compound & space group & method & remark & log-log slope of magnetic moment versus volume \\
\hline
monoclinic barium copper ruthenium oxide Ba$_6$CuRu$_2$O$_{12}$ & #12 & ML-r2SCAN & - & 0.2 \\
monoclinic copper magnesium oxide Cu$_2$Mg$_3$O$_5$ & #12 & ML-r²SCAN+U & - & 0.1 \\
Zn4CrSn3P16O48 & P1 & ML-r2SCAN & - & 0.0 \\
YTi3BMoC3 & Cmmm & ML-r2SCAN & - & 3.1 \\
CuMgV2O7 & P2/c & ML-r²SCAN+U & - & 0.1 \\
In2Fe4Er & P4_2/mnm & ML-r2SCAN & 4f moments left out & 0.6 \\
tetragonal MgHf$_2$Co$_2$Rh$_2$Al & #115 & ML-r2SCAN & - & 1.9 \\
Mn5Ge7 & I4mm & ML-r2SCAN & - & 1.8 \\
hexagonal Sr$_4$Ti$_3$MnZnNi$_4$ & #189 & ML-r2SCAN & - & 0.5 \\
hexagonal Yb$_2$LuFe$_2$B$_{10}$Pt$_3$ & #191 & ML-r2SCAN & - & 2.5 \\
tetragonal CrCo$_{12}$ intermetallic & #139 & ML-r2SCAN & - & 0.6 \\
rhombohedral VFe$_4$Co$_3$ intermetallic & #166 & ML-r2SCAN & - & 0.7 \\